Machine-learning estimates for possibly hypothetical materials (not first-principles results).

Crystal & Space group & System & Theory & Surface energy [J/m2] \\
\hline
Rb2LiNbS4 & Fddd & (001) surface & ML-r2SCAN meta-GGA & 0.13 \\